Approximate values: calculated results with some random noise added.

Question: For F incorporated on the S sublattice complexed with P incorporated on the S sublattice (F$_{\mathrm{S}}$–P$_{\mathrm{S}}$) in 2H-molybdenum disulfide, what is the acceptor level (-/0) below E$_{c}$ in approximate HSE06? Answer: about 0.4 eV.
The approximate HSE06 functional places the transition level (2-/0) below E$_{c}$ for N incorporated on the O sublattice complexed with Cu in an interstitial position (N$_{\mathrm{O}}$–Cu$_{\mathrm{i}}$) in α-alumina (remark: the host may rearrange around N_O–Cu_i(-2)) at about -0.09 eV.
For reference, the approximate HSE06 acceptor level (-/0) below E$_{c}$ for Ti incorporated on the Hf sublattice complexed with Li in an interstitial position (Ti$_{\mathrm{Hf}}$–Li$_{\mathrm{i}}$) in monoclinic hafnium oxide (P2$_{1}$/c, monoclinic) is 1.58 eV.
Approximate HSE06 | Sc incorporated on the Al sublattice complexed with interstitial N (Sc$_{\mathrm{Al}}$–N$_{\mathrm{i}}$) in wurtzite aluminum nitride | acceptor level (-/0) below E$_{c}$ | about 3.1 eV
Our approximate HSE06 estimate of the triple acceptor level (3-/2-) below E$_{c}$ for a B antisite on the N site complexed with the N vacancy (B$_{\mathrm{N}}$–V$_{\mathrm{N}}$) in h-boron nitride (P6$_{3}$/mmc, hexagonal) (remark: B_N–v_N(-2) has rearranged away from the named sites; B_N–v_N(-3) has rearranged away from the named sites; B_N–v_N(-3) may not be converged; at or just beyond a band edge in HSE06) is about 0.1 eV.
When Ga incorporated on the Si sublattice complexed with O in an interstitial position (Ga$_{\mathrm{Si}}$–O$_{\mathrm{i}}$) in 4H-silicon carbide (P6$_{3}$mc, hexagonal) is treated with approximate HSE06, the donor ionization energy (0/+) is 2.5 eV.
Note on Ga incorporated on the Zr sublattice complexed with Y incorporated on the Zr sublattice (Ga$_{\mathrm{Zr}}$–Y$_{\mathrm{Zr}}$) in monoclinic zirconia (P2$_{1}$/c, monoclinic) (remark: the host may rearrange around Ga_Zr–Y_Zr(0)): transition level (2-/0) below E$_{c}$ with approximate HSE06 is 3.95 eV.
Using approximate HSE06, we find that the double donor level (+/2+) below E$_{c}$ for Sr incorporated on the Zr sublattice complexed with H in an interstitial position (Sr$_{\mathrm{Zr}}$–H$_{\mathrm{i}}$) in monoclinic zirconia (P2$_{1}$/c, monoclinic) (remark: the host may rearrange around Sr_Zr–H_i(+2); a lower state of Sr_Zr–H_i(+2) may be missing; the host may rearrange around Sr_Zr–H_i(+1)) is 4.8 eV.
The entry for C incorporated on the O sublattice complexed with C incorporated on the O sublattice (C$_{\mathrm{O}}$–C$_{\mathrm{O}}$) in hafnium oxide (HfO$_{2}$) (Pca2$_{1}$, orthorhombic) (remark: the host may rearrange around C_O–C_O(+6); C_O–C_O(+6) may not be converged; C_O–C_O(+4) may not be converged; a level of C_O–C_O may be missing) records the approximate HSE06 transition level (4+/6+) below E$_{c}$ as about 4.10 eV.
